Values estimated by a neural network for possibly hypothetical materials.

Task: estimate the ML-r2SCAN+rVV10 with HSE06 band edges result for monolayer SnSe on ZrSiSe (remark: this method failed a lab check).
Answer: electron barrier height 1.40 eV

Q: What does ML-r2SCAN+rVV10 with HSE06 band edges give for the PdBi₂/monolayer PtS₂ junction (remark: this method failed a lab check)?
A: The electron barrier height is 0.61 eV.